Estimates, from a fitted model

Each compound, then its ML-estimated bandgap [electron volts]
PS₂Tl (No. 14), 2.4
SnSe0.04S0.96, 1.1
Cs₀.₇Rb₀.₃GaS₂, 3.7
Na2HgHfTe4, 1.2
Ga₃InP₄, 2.2
Bi₇H₁₁S₅, 1.1
MgO₆Tb₂, 4.1
BN₀.₉₅Br₀.₀₅, 5.5